ML-r2SCAN + spin-orbit coupling gives Sr3AlHO4 (space group Pnma) a spin-splitting parameter α of the valence band of 0.0000 eV Å.
ML-r2SCAN + spin-orbit coupling predicts that monoclinic C4H7ClINS2 (space group Cc, no. 9) has a spin-splitting parameter α of the valence band of 0.1269 eV Å.
ML-r2SCAN + spin-orbit coupling predicts that monoclinic YAgCaS3 (space group P21/m, no. 11) has a spin-splitting parameter α of the valence band of 0.0000 eV Å.
ML-r2SCAN + spin-orbit coupling gives Na4Ba3Ge2N6 (space group C2/m) a spin-splitting parameter α of the valence band of 0.0000 eV Å.
ML-r2SCAN + spin-orbit coupling gives trigonal Mg2Fr3GeBr9 (space group P-3m1, no. 164) a spin-splitting parameter α of the valence band of 0.0000 eV Å.
ML-r2SCAN + spin-orbit coupling predicts that triclinic RbSbV2O8 (space group P-1, no. 2) has a spin-splitting parameter α of the valence band of 0.0000 eV Å.
ML-r2SCAN + spin-orbit coupling gives Ba3CeZnS6 (space group R-3c) a spin-splitting parameter α of the valence band of 0.0000 eV Å.
ML-r2SCAN + spin-orbit coupling gives Ca6Sb2PN (space group Fm-3m) a spin-splitting parameter α of the valence band of 0.0000 eV Å.